ML-r2SCAN+U and HSE06 predicts that Ba6 Er2 Fe4 O15 (space group P2/c) has a static dielectric constant κ of 18.8.